Crystal; Space group; Case; Functional; κ_lat without phonon-isotope scattering [W/m-K]
CuInO(NO4); Pnma; 300 K; ML-r2SCAN+U; 2.3